Estimated by a model fitted to DFT

estimated r²SCAN+rVV10 predicts that the Ta(110)/Rb2S3(110) interface (remark: this method failed a lab check: work of separation) has a work of separation of 1.65 J/m².

estimated r²SCAN+rVV10 gives the bcc W(110)/Pt3Si(10-1) interface a work of separation of 4.5 J/m².